Throughout this document, values are a machine-learned model's estimates of what the named functional would produce, not calculations or measurements. Some random noise has been added.

What does ML-predicted HSE06 give for the association energy (energy released on pairing, with all species neutral) of Pd at a site normally held by Si directly beside one In atom in place of a host Ge atom in SiGe (F-43m)? about 0.98 eV.
Property: binding energy (separated minus paired, all defects neutral); system: silicon with Cr at an interstitial site sitting right next to substitutional O; ML-predicted HSE06 value: 1.9 eV.
ML-predicted HSE06 puts the interstitial-to-cluster binding energy for the complex formed when F at an interstitial site joins a monovacancy with three Mg substituted in its first shell in silicon (remark: all defects neutral) at 3.4 eV.
At the ML-predicted HSE06 level, the association energy (energy released on pairing, with all species neutral) for substitutional Cd on the Si site and interstitial Na in adjacent positions in the SiGe lattice is about 1.8 eV.
ML-predicted HSE06 puts the pair dissociation energy (energy needed to split the neutral pair into isolated neutral defects) for a defect pair in SiGe with Mg substituting for Si next to one Y atom in place of a host Si atom at about 0.3 eV.
In ML-predicted HSE06, the neutral-pair binding energy associated with the nearest-neighbour pair of one N atom in place of a host Ge atom and one Ru atom in place of a host Ge atom in SiGe, ordered as zinc blende (the real alloy is random) is 1.72 eV.
Based on ML-predicted HSE06, the interstitial binding energy (relative to the existing neutral cluster and a distant neutral interstitial, positive if bound) for a vacant site bordered by four Bi in substitutional positions in germanium with interstitial Cu attached is estimated at 0.7 eV.
Result for the vacancy-dopant cluster GeV in Si (Fd-3m) with a single Ag interstitial attached, ML-predicted HSE06 level, trap binding energy (last interstitial only, all species neutral, positive if trapped): 4.6 eV.
